Values estimated by a neural network for real and hypothetical materials (not calculations).

crystal	space group	system	theory	remark	result
cubic MgAg (110) grown on cubic vanadium nitride (100)	-	-	ML-r2SCAN+rVV10	this method failed a lab check	work of separation 1.33 J/m2
triclinic SrSnF₆	P1̄	-	ML-HSE06, on the structure from r2SCAN	-	high-frequency dielectric constant (HSE06) 2.20
SrMnO2	C2/c	-	ML-r2SCAN	-	bulk modulus K 101 GPa
YSn₃/zinc sulfide (001)	-	-	ML-r2SCAN	-	interfacial energy σ -0.42 J/m2
Y3TlH3	P4mm	-	ML-HSE06	-	estimated E_gap 0.00 eV
orthorhombic Zr₁₂ScTi₄Be₄Nb₃B₃₆	Amm2	-	ML-r2SCAN	-	electrical resistivity at 300 K 10.0 micro-ohm cm
amorphous Co62B27Hf11	-	-	ML-r2SCAN	a learned potential made the glass	formation energy -0.13 eV atom⁻¹
Hf₅Sn₃/zinc oxide (101̄0)	-	-	ML-r2SCAN with HSE06 band edges	this method failed a lab check	electron injection barrier -0.33 eV
monoclinic K₃InCo₂PtO₈	Cc	-	ML-r2SCAN	-	effective mass (holes) 6.7 m_e
La2SnO4	P212121	Ce on La's site	ML-DD-RSH-CAM	further charges may be stable	(+/0) defect level above the top of the valence band 1.37 eV
glassy manganese-cobalt-tungsten (38 at.% Mn, 37 at.% Co and 25 at.% W)	-	-	ML-r2SCAN	a learned potential made the glass; the modulus is about 15% above a fully relaxed glass's	elastic modulus 161 GPa
hexagonal YIr₃Ga₂	P6/mmm	-	ML-PBEsol	-	bulk modulus K 198 GPa
CsAs4O6I	P6/mmm	interstitial Cs	ML-r2SCAN with HSE06 band edges	further charges may be stable	(+/0) defect level above the top of the valence band 3.07 eV
Mn₃Ir on alumina	-	-	ML-r2SCAN	a learned potential made the glass	unrelaxed work of separation 1.96 J/m2
orthorhombic TaAsTe	Immm	-	ML-r2SCAN+rVV10	-	G-modulus 62 GPa
CaPaF6	P321	(10-10) surface	ML-r2SCAN	-	surface energy σ 0.51 J/m2